Estimates for ideal, clean interfaces

- film of P6222 NbGe2 (0001) on P-3m1 Mg3Sb2 (01-11): ML-predicted r2SCAN+rVV10 (remark: this method failed a lab check: work of separation) ideal work of separation 1.12 J/m²
- film of Pnma Co2Si (001) on Cmc21 WP2 (010): ML-predicted r2SCAN+rVV10 ideal work of separation 3.27 J/m²